Cu₃Au(111)/La-terminated La₂SiO₅(010)
functional: ML-r2SCAN+rVV10 with HSE06 band edges
barrier height Φ_Bn: 2.66 eV

Mo(110)/diamond-type C(001)
functional: ML-r2SCAN+rVV10 with HSE06 band edges
barrier height Φ_Bn: 4.25 eV

Ir(111)/Hf-terminated SrHfO₃(101)
functional: ML-r2SCAN+rVV10 with HSE06 band edges
barrier height Φ_Bn: 3.20 eV

Rh(001)/MgTiO₃(10−14)
functional: ML-r2SCAN+rVV10 with HSE06 band edges
barrier height Φ_Bn: 1.55 eV

Ni(111) on ZnF2(110) (rutile structure)
functional: ML-r2SCAN+rVV10 with HSE06 band edges
barrier height Φ_Bn: 1.69 eV

Cu(001)/PbWO₄(101)
functional: ML-r2SCAN+rVV10 with HSE06 band edges
barrier height Φ_Bn: 1.77 eV

Co(0001)/SrMoO₄(001)
functional: ML-r2SCAN+rVV10 with HSE06 band edges
barrier height Φ_Bn: 0.98 eV

Pb(111)/B₂O₃(01−11)
functional: ML-r2SCAN+rVV10 with HSE06 band edges
barrier height Φ_Bn: 2.64 eV

Pt3Sn(111) on ZnF2(110) (rutile structure)
functional: ML-r2SCAN+rVV10 with HSE06 band edges
barrier height Φ_Bn: 1.55 eV

Ir(001)/Sb₂O₃(100)
functional: ML-r2SCAN+rVV10 with HSE06 band edges
barrier height Φ_Bn: 1.70 eV

Al₃Sc(111)/Mg-terminated KMgF₃(001)
functional: ML-r2SCAN+rVV10 with HSE06 band edges
barrier height Φ_Bn: 3.83 eV

Cr(110)/Ca-terminated CaSnO₃(010)
functional: ML-r2SCAN+rVV10 with HSE06 band edges
barrier height Φ_Bn: 0.13 eV

Tl(0001)/zinc blende-type SiC(110)
functional: ML-r2SCAN+rVV10 with HSE06 band edges
barrier height Φ_Bn: 0.57 eV

Au(111)/SrMoO₄(112)
functional: ML-r2SCAN+rVV10 with HSE06 band edges
barrier height Φ_Bn: 1.89 eV

Mo(110)/diamond-type C(110)
functional: ML-r2SCAN+rVV10 with HSE06 band edges
barrier height Φ_Bn: 4.14 eV

Cd(0001)/KCl(110)
functional: ML-r2SCAN+rVV10 with HSE06 band edges
barrier height Φ_Bn: 2.63 eV

Be(0001)/KBr(001)
functional: ML-r2SCAN+rVV10 with HSE06 band edges
barrier height Φ_Bn: 3.99 eV

Pt₃Sn(111)/baddeleyite-type ZrO₂(111)
functional: ML-r2SCAN+rVV10 with HSE06 band edges
barrier height Φ_Bn: 1.85 eV

In(101)/Li₃PO₄(110)
functional: ML-r2SCAN+rVV10 with HSE06 band edges
barrier height Φ_Bn: 4.43 eV

V(110)/LiCl(001)
functional: ML-r2SCAN+rVV10 with HSE06 band edges
barrier height Φ_Bn: 2.76 eV

Mo(110)/CaSnO₃(001)
functional: ML-r2SCAN+rVV10 with HSE06 band edges
barrier height Φ_Bn: 0.17 eV

Tl(0001) on Si2N2O(110) (sinoite structure)
functional: ML-r2SCAN+rVV10 with HSE06 band edges
barrier height Φ_Bn: 4.13 eV

Co(0001)/LiGaO₂(100)
functional: ML-r2SCAN+rVV10 with HSE06 band edges
barrier height Φ_Bn: 1.72 eV

W(110) on MgSiN2(100) (β-NaFeO2 structure)
functional: ML-r2SCAN+rVV10 with HSE06 band edges
barrier height Φ_Bn: 2.79 eV

Nb(110) on MgF2(101) (rutile structure)
functional: ML-r2SCAN+rVV10 with HSE06 band edges
barrier height Φ_Bn: 2.70 eV

Pb(111)/anatase-type TiO₂(101)
functional: ML-r2SCAN+rVV10 with HSE06 band edges
barrier height Φ_Bn: 0.17 eV

Re(0001)/NaTaO₃(001)
functional: ML-r2SCAN+rVV10 with HSE06 band edges
barrier height Φ_Bn: 0.32 eV

Fe(110)/Sr-terminated SrZrO₃(101)
functional: ML-r2SCAN+rVV10 with HSE06 band edges
barrier height Φ_Bn: 1.34 eV

Al3Sc(111) on BeO(10−10) (wurtzite structure)
functional: ML-r2SCAN+rVV10 with HSE06 band edges
barrier height Φ_Bn: 4.77 eV

Co(0001) on Y2O3(110) (bixbyite structure)
functional: ML-r2SCAN+rVV10 with HSE06 band edges
barrier height Φ_Bn: 2.29 eV

Ag(001) on AlN(11−20) (wurtzite structure)
functional: ML-r2SCAN+rVV10 with HSE06 band edges
barrier height Φ_Bn: 2.97 eV

Pb(111)/BaF₂(110)
functional: ML-r2SCAN+rVV10 with HSE06 band edges
barrier height Φ_Bn: 3.76 eV